Machine-learned estimates follow: all values approximate what the named method would give, and none is a calculation or measurement. Some random noise has been added.

With exchange and correlation described by surrogate r²SCAN+rVV10, the relaxed work of separation (impurity left on the energetically preferred surface) for the Ca(001)/ScB2(10-11) junction incorporating 9.6e14 F atoms per square centimetre (remark: this method has passed no lab check, and failed one on pairs that react) is 1.4 J m⁻².
[surrogate r²SCAN+rVV10] The relaxed separation work (lower of the values for leaving the impurity on the film or on the substrate) for the Cd(0001)/V-terminated SrVO3(001) junction incorporating a sheet density of 1.1e15 B atoms per cm² (remark: this method has passed no lab check, and failed one on pairs that react) is 1.6 J m⁻².
What does surrogate DFT-HSE06 give for the E_b for neutral defects (positive if bound) of the Br_O–Br_O center in rutile (titania)? -0.3 eV.
Estimated pair binding energy (positive if bound) for neutral pair from neutral constituents for a complex of substitutional molybdenum and substitutional chlorine in diamond cubic Si (Fd$\bar{3}$m, No. 227) (surrogate DFT-HSE06): 2.1 eV.
For the Sb(0001)/β-gallia-type Al2O3(100) interface after the addition of F at a coverage of 1.50 ML (remark: this method failed a lab check: a work of adhesion's change between two substrates), the relaxed adhesion energy (work per area to split the interface, minimized over which surface keeps the impurity) expected from surrogate r²SCAN+rVV10 is 0.7 J m⁻².
For reference, the surrogate r²SCAN+rVV10 separation energy per unit area (after relaxation, impurity kept on the side that minimizes the energy) for the Cd(0001)/B-terminated Ta2B(001) boundary decorated with an amount of F equivalent to 0.15 ML (remark: this method has passed no lab check, and failed one on pairs that react) is 1.4 J m⁻².
Density functional theory with surrogate DFT-r2SCAN puts the interface segregation energy (referenced to the dopant inside the semiconductor, negative if the best interface site attracts it) for the Nb interstitial at the Ge(100) face beneath a layer of TiSi2 (C54) (remark: an idealized interface) at -3.4 eV.
Within surrogate r²SCAN+rVV10, the work of separation (relaxed, with the impurity staying on whichever surface gives the lower energy) for Sr-terminated SrVO3(001) coated with W(110), with 4.6 N atoms per square nanometre at the boundary (remark: this method has passed no lab check, and failed one on pairs that react) comes to 1.24 J m⁻².
The table lists the surrogate DFT-HSE06 pair dissociation energy (energy needed to split the neutral pair into isolated neutral defects) for an added Ru atom on top of the layer with an adsorbed Fe atom as its nearest neighbour in ML MoTe2 as 1.5 eV.
We report the surrogate DFT-r2SCAN bulk-to-interface transfer energy (dopant energy at the best interface site minus that in the semiconductor) for an extra H atom between lattice sites at the interface of LaGe (relaxed from COD 7222537) on Si(100) (remark: an idealized interface) as about -2.2 eV.
When RuSi(110) covered first with Cl impurities at 5.6e14 cm⁻² and then with TiN(001) (remark: this method has passed no lab check, and failed one on pairs that react) is treated with surrogate r²SCAN+rVV10, the relaxed work of separation (impurity left on the energetically preferred surface) is 0.8 J m⁻².
This section concerns Pd on Cd's site next to interstitial Sc in zinc-blende CdTe (F-43m), whose E_bind (positive if bound) for neutral defects in surrogate DFT-HSE06 is 1.78 eV.
Surrogate DFT-HSE06 puts the binding energy (positive if they attract) (between neutral defects) for a hafnium divacancy in zircon-type hafnium silicate at 1.64 eV.
For a single Fe interstitial where Mo (bcc) meets Ge(110) (remark: an idealized interface), we find the surrogate DFT-r2SCAN segregation energy (best interface site versus semiconductor bulk, negative values favour pile-up) to be -3.5 eV.
Based on surrogate DFT-r2SCAN, the relaxed separation energy per unit area for the Bi(0001)/N-terminated tungsten carbide-type TaN(10-12) boundary decorated with 1.3e15 S atoms per square centimetre (remark: not checked against measurements) is estimated at 0.1 J m⁻².
